Machine-learning estimates, not calculations

estimated r²SCAN+rVV10 run on InTe (111)/Cu3Au (110) junction finished: work of separation = 1.8 J/m²
estimated r²SCAN+rVV10 run on Ir (100)/ZrTe2 (0001) junction finished: work of separation = 1.8 J/m²
estimated r²SCAN+rVV10 run on Nb3B2 (110)/CuPN2 (101) junction (remark: this method failed a lab check: work of separation) finished: work of separation = 3.6 J/m²
estimated r²SCAN+rVV10 run on MgI2 (0001)/BaF2 (111) junction finished: work of separation = 0.3 J/m²
estimated r²SCAN+rVV10 run on Nb5Se4 (110)/LaZn5 (11-21) junction finished: work of separation = 1.5 J/m²
estimated r²SCAN+rVV10 run on Ca (111)/B-terminated aluminium diboride-type ZrB2 (0001) (remark: this method has passed no lab check, and failed one on pairs that react) finished: work of separation = 3.9 J/m²
estimated r²SCAN+rVV10 run on CuAlS2 (110)/AlP (110) junction finished: work of separation = 1.8 J/m²
estimated r²SCAN+rVV10 run on WC (10-10)/MnIr (110) junction finished: work of separation = 4.5 J/m²
estimated r²SCAN+rVV10 run on P-6m2 WC(11-20) on P63mc ZnS(10-10) [4H polytype] (remark: this method failed a lab check: work of separation) finished: work of separation = 1.6 J/m²
estimated r²SCAN+rVV10 run on Ag3PS4 (010)/RbHoSe2 (0001) junction finished: work of separation = 0.3 J/m²
estimated r²SCAN+rVV10 run on Pt (100)/Zn2SnO4 (001) [spinel (100)] junction (remark: this method failed a lab check: work of separation) finished: work of separation = 2 J/m²
estimated r²SCAN+rVV10 run on Pm-3m HoRh(110) on Fm-3m CaF2(110) (remark: this method failed a lab check: work of separation) finished: work of separation = 0.9 J/m²
estimated r²SCAN+rVV10 run on Sr (111)/FeSi-type CoSi (110) (remark: this method has passed no lab check, and failed one on pairs that react) finished: work of separation = 2.1 J/m²
estimated r²SCAN+rVV10 run on Pm-3n Nb3Au(100) on P42/n Nb3Si(100) finished: work of separation = 4.8 J/m²
estimated r²SCAN+rVV10 run on P-3m1 Sc2C(0001) on C2/m Nb2Se(001) finished: work of separation = 2.1 J/m²
estimated r²SCAN+rVV10 run on YbSi2 (11-20)/LaPb3 (100) junction finished: work of separation = 1.3 J/m²
estimated r²SCAN+rVV10 run on TaSi2 (10-10)/Ru (10-11) junction finished: work of separation = 5 J/m²
estimated r²SCAN+rVV10 run on I-42d CuPN2(101) on F-43m CuI(110) finished: work of separation = 0.9 J/m²
estimated r²SCAN+rVV10 run on FeAl6 (111)/Nb2O5 (001) junction (remark: this method failed a lab check: work of separation) finished: work of separation = 1.4 J/m²
estimated r²SCAN+rVV10 run on FeAl6 (001)/PdCoO2 (01-15) junction finished: work of separation = 3.9 J/m²
estimated r²SCAN+rVV10 run on Sc3InN (110)/V6C5 (0001) junction finished: work of separation = 3.2 J/m²
estimated r²SCAN+rVV10 run on Nb5Te4 (100)/CdZnTe2 (112) [zincblende (110)] junction (remark: this method failed a lab check: work of separation) finished: work of separation = 0.2 J/m²
estimated r²SCAN+rVV10 run on Pd (111)/InBi (001) junction finished: work of separation = 1.8 J/m²
estimated r²SCAN+rVV10 run on Fd-3m SrPd2(110) on P4/mmm TiAl(101) finished: work of separation = 2.9 J/m²